ML estimates for materials that may not exist:

We ran ML-r2SCAN meta-GGA on a (001)-oriented ScAl8 surface (I4/mmm) and found that its WF is 4.2 eV.
When amorphous zirconium yttrium oxynitride (Zr0.78Y0.22O1.672N0.145) is calculated with ML-r2SCAN+rVV10 (remark: a learned potential made the glass), the ΔE_form is -3.5 eV atom⁻¹.
We ran ML-r2SCAN+rVV10 on Au(001) bonded to rock salt-structured VC(110) (remark: this method failed a lab check) and found that its W_sep is 2.7 J m-2.
When a (010)-oriented Pa2CoB10 surface (Pbam) is calculated with ML-r2SCAN meta-GGA, the WF is 4.4 eV.
We ran ML-r2SCAN+rVV10 on Cu3Au(111) bonded to FeB-structured HfSi(111) (remark: this method failed a lab check) and found that its W_sep is 2.9 J m-2.
We ran ML-r2SCAN meta-GGA on SrSn2O5 (P212121) (at T = 300 K) and found that its lattice thermal conductivity without isotope scattering is 2.7 W/mK.
We ran ML-r2SCAN meta-GGA on TiNb2Bi (Cmcm) and found that its shear modulus is 36 GPa.
When the (10-2) surface of SrFeF5 (P21/c) is calculated with ML-BEEF-vdW, on RPBE's structures, the ΔE_CO* (BEEF-vdW) is -0.2 eV.
We ran ML-r2SCAN meta-GGA on the InGaAs2(001)/HfOs interface and found that its interface energy is 0.8 J m-2.
We ran ML-r2SCAN meta-GGA on Rb3NaSc12As6Se8 (P4mm) and found that its bulk modulus B0 is 50 GPa.
When amorphous Si51Mg40Nb9 oxynitride with 23% N is calculated with an ML model of a learned potential, the mass per unit volume is 3.0 g/cm³.
When CuZn(110) bonded to fluorite-structured ThO2(110) is calculated with ML-r2SCAN+rVV10 with HSE06 band edges, the ΦBn is 3.2 eV.